Surrogate-model predictions

{"formula": "monoclinic HfO2", "case": "complex of Li substituting for Hf and a Si atom occupying a Hf site", "xc": "surrogate HSE06", "remark": "shallow levels aren't counted", "transition level for -3/-4 relative to the VBM [eV]": 5.41}
{"formula": "Hf0.5Zr0.5O2 in hafnia's polar orthorhombic form, with Hf and Zr in alternate (001) planes", "case": "Ca occupying one Hf site paired with Re on the Hf sublattice at nearest-neighbour distance", "xc": "estimated HSE06", "remark": "shallow levels aren't counted", "E(0/-1) − E_VBM [eV]": 3.03}
{"formula": "SiC", "case": "-1 state of the Sn_C–V_C complex, 4H", "xc": "ML-estimated HSE06", "migration energy [eV]": 4.94}
{"formula": "CuAu-I ordered InGaAs2", "sg": "P-4m2", "case": "Ti on In's site next to interstitial vanadium (V, which isn't a vacancy), an ordered alloy", "xc": "ML-predicted HSE06", "pairing energy (positive means attraction) for Ti_{In}[+] + vanadium_{i}[+] + 2 e⁻ -> (Ti_{In}-vanadium_{i})[0] [eV]": 0.07}
{"formula": "theta-Al2O3", "case": "N on the O sublattice immediately neighbouring Be on the Al sublattice", "xc": "ML-estimated HSE06", "fixed-charge binding energy for Be_Al(0) + N_O(+1) → Be_Al–N_O(+1) [eV]": 1.62}
{"formula": "fluorite CeO2", "case": "Re substituting for Ce paired with a Cl interstitial", "xc": "surrogate HSE06", "neutral-state association energy [eV]": 1.3}
{"formula": "InGaZnO4", "sg": "P2/m", "case": "Sc on In's site next to interstitial vanadium (V, which isn't a vacancy), an ordered alloy", "xc": "ML-estimated hybrid DFT (HSE06)", "remark": "shallow levels aren't counted", "(+/0) donor level above the valence band [eV]": 2.91}
{"formula": "diamond-cubic Ge", "sg": "Fd-3m", "case": "one I atom in place of a host Ge atom in the first coordination shell of O at an interstitial site", "xc": "estimated HSE06", "charge-neutral pair binding energy [eV]": 0.28}
{"formula": "fluorite CaF2", "case": "one Na atom in place of a host Ca atom as a nearest neighbour of the Cu interstitial", "xc": "estimated HSE06", "remark": "shallow levels aren't counted", "transition level below conduction band (+2/+1) [eV]": 8.17}
{"formula": "β-Ga2O3", "case": "F on O's site next to Te on O's site", "xc": "estimated HSE06", "remark": "shallow levels aren't counted", "E(+3/+1) − E_VBM [eV]": 1.27}
{"formula": "zinc-blende InP", "case": "As in place of one P atom paired with Mn in place of one In atom", "xc": "ML-HSE06", "remark": "shallow levels aren't counted", "(+1/0) level measured from the valence band maximum [eV]": 0.21}
{"formula": "wurtzite AlN", "case": "nearest-neighbour configuration of a single Be atom replacing Al and a single Na atom replacing Al", "xc": "surrogate HSE06", "equilibrium binding energy at mid-gap [eV]": -0.94}
{"formula": "SiGe, ordered as zinc blende (the real alloy is random)", "case": "Pt atom occupying a Si site paired with a Sb_Si substitution", "xc": "ML-estimated HSE06", "fixed-charge binding energy for Pt_Si(0) + Sb_Si(+1) → Pt_Si–Sb_Si(+1) [eV]": 0.08}
{"formula": "zinc-blende GaSb", "case": "Be_Ga-N_i complex", "xc": "estimated HSE06", "binding energy (positive if they attract) (Be_Ga(-1) + N_i(-1) → Be_Ga–N_i(-2)) [eV]": 0.01}
{"formula": "BeO", "case": "Ga_O with a neighbouring V_O carrying total charge +1, wurtzite", "xc": "surrogate r2SCAN", "energy barrier for diffusion (excluding formation) [eV]": 3.88}
{"formula": "WSe2", "sg": "P63/mmc", "case": "Ru in interstitial configuration in the +1 charge state, bulk 2H", "xc": "surrogate HSE06", "migration barrier [eV]": 1.32}